ML-r²SCAN predicts that tetragonal Ti3Co2Si2Mo5W [P4/mmm] has a plasma frequency of 3.04 eV.